All values below are estimates from a machine-learned model of what the named method would give, not calculations or measurements. Some random noise has been added.

The segregation energy (negative when the best interface site is more stable than a site inside the semiconductor) for an extra Mn atom between lattice sites at the Eu/SiGe(001) interface (remark: an idealized interface), according to ML-r²SCAN, is -2.1 eV.
The table lists the ML-r²SCAN dopant segregation energy for one Ti atom in an interstitial position at the boundary between SiGe(001) and a film of Mo (remark: an idealized interface) as -2.1 eV.
In ML-r²SCAN, the best-site segregation energy associated with the Cr/Ge(111) interface with substitutional Se on the Ge site (remark: an idealized interface) is -1.6 eV.
The ML-r²SCAN segregation energy (final minus initial energy as the dopant leaves the semiconductor interior for the best interface site) for C substituting for Si where a-Ho2Si2O7 meets Si(001) (remark: an idealized interface; a learned potential made the glass) is about -1.1 eV.
ML-r²SCAN | As at a site normally held by Si located at the SiGe(001)/Ni3Si (Cu3Au type) boundary (remark: an idealized interface) | segregation energy (best interface site versus semiconductor bulk, negative values favour pile-up) | about -0.74 eV
Our ML-r²SCAN estimate of the solute segregation energy (energy with the dopant at its preferred interface site less that with it in the semiconductor) for one Hf atom in an interstitial position at an interface site in the VSi2 (CrSi2 type)/Ge(110) stack (remark: an idealized interface) is -3.7 eV.
Applied to As substituting for Si placed at the Y5Ge3 (Mn5Si3 type)-on-Si(001) interface (remark: an idealized interface), ML-r²SCAN gives the interfacial segregation energy as -1.5 eV.
The bulk-to-interface transfer energy (dopant energy at the best interface site minus that in the semiconductor) that ML-r²SCAN assigns to an interface between NiGa and Ge(001) containing an interstitial S atom (remark: an idealized interface) is -2.0 eV.
This section concerns one W atom in an interstitial position where a-HfSiO4 meets Si(001) (remark: an idealized interface; a learned potential made the glass), whose bulk-to-interface transfer energy (dopant energy at the best interface site minus that in the semiconductor) in ML-r²SCAN is -0.3 eV.
Note that the ML-r²SCAN interfacial dopant segregation energy for the WB/Si(110) heterointerface hosting Te at a site normally held by Si (remark: an idealized interface) is about -2.4 eV.
Property: solute segregation energy (energy with the dopant at its preferred interface site less that with it in the semiconductor); system: a single Ru interstitial at the interface that Si(111) forms with Ni3Ge (Cu3Au type) (remark: an idealized interface); ML-r²SCAN value: -1.8 eV.
The best-site segregation energy that ML-r²SCAN assigns to a substitutional P atom where Ni3Ge meets Ge(001) (remark: an idealized interface) is about -1.6 eV.
If you need the interface segregation energy for the a-Ta0.6Si0.4O2.3/Si(001) interface with an extra Al atom between lattice sites (remark: an idealized interface; a learned potential made the glass), ML-r²SCAN gives -3.3 eV.
Note that the ML-r²SCAN interface segregation energy (lowest-energy interface site minus semiconductor bulk site) for the Mn interstitial at the interface of YGe on Si(111) (remark: an idealized interface) is -1.41 eV.
Q: What is the ML-r²SCAN bulk-to-interface transfer energy (dopant energy at the best interface site minus that in the semiconductor) for the Cl_i defect in the interfacial region of WGe2/Si(001) (remark: an idealized interface)? A: -3.59 eV.
The segregation energy (energy change on moving the dopant from inside the semiconductor to its most stable interface site) that ML-r²SCAN assigns to In on the Si sublattice at the SiGe(110) face beneath a layer of PtGa2 (remark: an idealized interface) is -1.38 eV.
